Sr$_{3}$FeScO$_{6}$ (space group C2/c) by ML-r2SCAN+U => effective mass (holes) 8.6 m_0
glassy Si$_{0.64}$Ti$_{0.17}$P$_{0.16}$Na$_{0.03}$O$_{x}$ by ML-r2SCAN (remark: a learned potential made the glass) => static k value 5.29
ML WSe$_{2}$ covered by a-LaTmO$_{3}$ by ML-r2SCAN with hybrid band edges (remark: a learned potential made the glass; this method failed a lab check; 4f levels left out) => conduction-edge offset (LaTmO$_{3}$ relative to WSe$_{2}$) 2.96 eV
GeSiO$_{4}$ (space group P3$_{1}$21), aluminum-on-germanium substitution by an ML model of the study of a defect (r2SCAN, against HSE06's band edges) (remark: further charges may be stable) => defect formation energy at mid-gap under the most favorable growth conditions 0.70 eV
Ba$_{5}$B$_{4}$S$_{11}$ (space group Pmn2$_{1}$), (110) surface by ML-r2SCAN+rVV10 => surface formation energy 0.55 J m⁻²
Ti$_{3}$Ru$_{2}$Ir (space group P4/mmm), Ru_Ir + Ir_Ru antisite pair, charge: 0 by ML-r2SCAN => antisite pair formation energy (nearby sites) -0.16 eV
CsH4F5 (space group I41/a) by ML-r2SCAN (remark: without LO-TO splitting) => highest-frequency Γ mode without LO–TO splitting 2763 cm-1
SrGa2O4 (space group P21/c), Sr vacancy, in the growth that favours it most by ML-r2SCAN with HSE06 band edges (remark: further charges may be stable) => defect formation energy at mid-gap 2.93 eV
K2Hf3Te4 (space group R3m) by ML-rev-vdW-DF2 => formation energy from the elements -0.75 eV per atom
Ti (space group P6$_{3}$/mmc), dilute limit of Ru doping by ML-r2SCAN => heat of solution with respect to the pure elemental solute -0.23 eV
NaTl$_{3}$Co$_{4}$Te$_{2}$O$_{12}$ (space group C2/m) by ML-r2SCAN => effective mass (holes) 5.6 m_0
MnZn$_{3}$Al$_{2}$ (space group P$\bar{3}$m1), (10$\bar{1}$0) surface by ML-r2SCAN => surface formation energy 1.14 J m⁻²
film of fcc Ag(111) on tetragonal Sn(110) by ML-r2SCAN+rVV10 (remark: this method failed a lab check) => ideal work of separation 1.65 J m⁻²
CaSiAsP (space group I2$_{1}$2$_{1}$2$_{1}$), sodium interstitial by an ML model of the study of a defect (r2SCAN, against HSE06's band edges) (remark: further charges may be stable) => defect formation energy at mid-gap under the most favorable growth conditions 1.50 eV
Ta$_{4}$GeC$_{2}$Se$_{2}$ (space group P$\bar{6}$m2), (20$\bar{2}$1) surface by an ML model of the study of adsorption in HSE06 (starting from r2SCAN's structures) => energy of oxygen adsorption with the Heyd–Scuseria–Ernzerhof (HSE06) functional -1.37 eV
BaZr2F10 (space group C2/c), interstitial H, in the growth that favours it most by ML-r2SCAN with HSE06 band edges (remark: further charges may be stable) => defect formation energy at mid-gap 0.23 eV